Neural-network predictions for materials that may not exist.

[ML-r2SCAN] Ti₅NbBi₂ [No. 115]: shear modulus μ = 45.5 GPa
[ML-r2SCAN] Ca₃Pt₄Zn₄ [No. 71]: shear modulus μ = 29.5 GPa
[ML-r2SCAN+rVV10] B2H6C3N [Cc]: shear modulus μ = 6.9 GPa
[ML-r2SCAN] K₄LiNb₅O₁₅ [No. 6]: shear modulus μ = 72 GPa